Machine-learning estimates, not calculations

Compound  Symmetry  System  Method  Result
zircon-type hafnium orthosilicate  -  substitutional Y on the Hf site adjacent to substitutional Ag on the Hf site  ML-estimated HSE06  binding energy Eb (Ag_{Hf}[-3] + Y_{Hf}[-1] ⇌ (Ag_{Hf}–Y_{Hf})[-4], energy released on pairing) -0.85 eV
wurtzite AlN  P63mc  Cd on Al's site next to interstitial H  ML-predicted HSE06  binding energy Eb (neutral pair from neutral constituents, energy released on pairing) 4.38 eV
m-hafnium dioxide  -  substitutional Sc on the Hf site adjacent to substitutional Cu on the Hf site  ML-estimated HSE06  binding energy Eb (Cu_{Hf}[+1] + Sc_{Hf}[0] ⇌ (Cu_{Hf}–Sc_{Hf})[+1], energy released on pairing) 0.76 eV
MgO  Fm-3m  Be on Mg's site next to interstitial Ni  estimated HSE06  binding energy Eb (Be_{Mg}[-1] + Ni_{i}[0] + e⁻ ⇌ (Be_{Mg}–Ni_{i})[-2], energy released on pairing) 1.48 eV
cuprite dicopper oxide  -  substitutional Mo on the Cu site adjacent to substitutional Ge on the Cu site  ML-HSE06  binding energy Eb (Fermi level at the valence band maximum, energy released on pairing) -0.49 eV
wurtzite GaN  P63mc  Ag on Ga's site next to Mg on Ga's site  ML-predicted HSE06  binding energy Eb (Ag_{Ga}[0] + Mg_{Ga}[-1] ⇌ (Ag_{Ga}–Mg_{Ga})[-1], energy released on pairing) 0.17 eV
bixbyite In2O3  Ia-3  vacancy of O next to interstitial In  surrogate HSE06  binding energy Eb (Fermi level at the host's own trapped hole's level, energy released on pairing) -1.71 eV
corundum (aluminium oxide)  -  substitutional Si on the Al site adjacent to substitutional Cu on the Al site  ML-estimated HSE06  binding energy Eb (neutral pair from neutral constituents, energy released on pairing) 6.9 eV
rutile SnO2  P42/mnm  P on O's site next to interstitial H  ML-estimated HSE06  binding energy Eb (P_{O}[+1] + H_{i}[+1] ⇌ (P_{O}–H_{i})[+2], energy released on pairing) 0.06 eV
germanium (Ge)  -  Cu at an interstitial site adjacent to a B substitutional  estimated HSE06  binding energy Eb (B_{Ge}[-1] + Cu_{i}[+1] ⇌ (B_{Ge}–Cu_{i})[0], energy released on pairing) 0.39 eV
4H-SiC  P63mc  vanadium (V, which isn't a vacancy) on Si's site next to Zn on C's site  ML-estimated HSE06  binding energy Eb (vanadium_{Si}[0] + Zn_{C}[-1] ⇌ (vanadium_{Si}–Zn_{C})[-1], energy released on pairing) 1.7 eV
indium(III) phosphide (InP)  -  substitutional Mn on the In site adjacent to substitutional Cd on the In site  ML-predicted HSE06  binding energy Eb (Cd_{In}[-1] + Mn_{In}[0] ⇌ (Cd_{In}–Mn_{In})[-1], energy released on pairing) 0.08 eV
sphalerite (zinc(II) sulfide)  -  substitutional Mg on the Zn site adjacent to substitutional In on the Zn site  surrogate HSE06  binding energy Eb (neutral pair from neutral constituents, energy released on pairing) 0.03 eV
romarchite (stannous oxide)  -  substitutional Cd on the Sn site adjacent to substitutional Be on the Sn site  estimated HSE06  binding energy Eb (Fermi level at the valence band maximum, energy released on pairing) 0.31 eV
gallium(III) arsenide (GaAs)  -  Cl at an interstitial site adjacent to substitutional Hf on the Ga site  ML-predicted HSE06  binding energy Eb (Fermi level at the valence band maximum, energy released on pairing) 0.04 eV
elemental silicon (Si)  -  O at an interstitial site adjacent to Ni at an interstitial site  surrogate HSE06  binding energy Eb (neutral pair from neutral constituents, energy released on pairing) 0.36 eV
h-boron nitride  P63/mmc  substitutional Zn on the B site adjacent to substitutional Si on the B site  estimated HSE06  binding energy Eb (Si_{B}[0] + Zn_{B}[-1] ⇌ (Si_{B}–Zn_{B})[-1], energy released on pairing) 0.5 eV
alpha-quartz silicon dioxide  -  Cr at an interstitial site adjacent to substitutional Hf on the Si site  ML-estimated HSE06  binding energy Eb (Hf_{Si}[0] + Cr_{i}[-1] ⇌ (Hf_{Si}–Cr_{i})[-1], energy released on pairing) 0.97 eV
monoclinic indium gallium zinc oxide (InGaZnO4)  P2/m  substitutional Fe on the Zn site adjacent to substitutional Be on the In site, alloy in an ordered configuration  ML-estimated HSE06  binding energy Eb (Be_{In}[+1] + Fe_{Zn}[+1] ⇌ (Be_{In}–Fe_{Zn})[+2], energy released on pairing) 0.05 eV
α-quartz GeO2  P3121  interstitial Cu next to interstitial K  ML-HSE06  binding energy Eb (Cu_{i}[-1] + K_{i}[+1] ⇌ (Cu_{i}–K_{i})[0], energy released on pairing) 1.6 eV
2H-MoS2  P63/mmc  F on S's site next to interstitial N  estimated HSE06  binding energy Eb (F_{S}[0] + N_{i}[0] ⇌ (F_{S}–N_{i})[0], energy released on pairing) 1.32 eV
beta-gallia  C2/m  substitutional Na on the Ga site adjacent to substitutional B on the Ga site  estimated HSE06  binding energy Eb (Fermi level in the middle of the gap, energy released on pairing) 0.48 eV
β-trisilicon tetranitride  -  substitutional Mg on the Si site adjacent to substitutional C on the Si site  ML-predicted HSE06  binding energy Eb (C_{Si}[0] + Mg_{Si}[-1] ⇌ (C_{Si}–Mg_{Si})[-1], energy released on pairing) 1.2 eV
2H-WSe2  P63/mmc  C on Se's site next to interstitial H  ML-estimated HSE06  binding energy Eb (C_{Se}[-1] + H_{i}[0] ⇌ (C_{Se}–H_{i})[-1], energy released on pairing) 2.91 eV